According to ML-r2SCAN and HSE06, Li2Al2Tl2Mo12O29 (space group I-4m2) has an electronic permittivity of 5.28.
According to ML-r2SCAN meta-GGA, the Ga_La + La_Ga antisite pair in La3Zn8Ga3 (space group C2/m) (charge: 0) has an energy to exchange two nearby atoms of 2.20 eV.
At the ML-r2SCAN meta-GGA level, the point defect V_{Zn} (q = 0) in ZnRhSi2 (space group P21) (in the zinc-rich limit) shows a formation energy of 0.54 eV.
At the ML-HSE06 hybrid DFT level, RbLiZrF6(11-22) surface (space group P-31c) (from the bulk band edges) shows an ionization energy of 10.57 eV.
At the ML-r2SCAN+rVV10 level, P-62m Pd2Si(10-10) on Fm-3m BaF2(111) (remark: this method failed a lab check) shows a work of separation of 0.64 J/m².
According to ML-r2SCAN meta-GGA, a neutral Ag vacancy in BiAg3Se3 (space group P212121) (Ag-rich) has a formation energy of 0.55 eV.
According to ML-r2SCAN+rVV10, a-Ge0.55Zn0.27Sn0.1Hf0.08O1.73 (remark: a learned potential made the glass) has a formation energy of -1.87 eV/atom.
According to ML-HSE06 hybrid DFT, DyGaO3(001) surface (space group Pnma) (from the bulk band edges) (remark: 4f levels left out) has an ionization energy of 7.10 eV.
At the ML-r2SCAN+rVV10 level, amorphous Ca46Si40La14 oxide (remark: a learned potential made the glass) shows a formation energy of -3.31 eV/atom.
According to ML-r2SCAN meta-GGA, CaMn2Ni3GeN2 (space group I4/mmm) has a formation energy of -0.51 eV per atom.
At the ML-r2SCAN meta-GGA level, the In_Sb + Sb_In antisite pair in Pr3In6Sb5 (space group Pmmn) (charge: 0) shows an energy to exchange two nearby atoms of 0.75 eV.
According to an ML model of a dielectric-dependent hybrid + SOC, SrSn0.75Ti0.25O3/KTa0.25Nb0.75O3 on GdScO3(001) (remark: this method failed a lab check) has a hole barrier from the first layer into the second of -0.35 eV.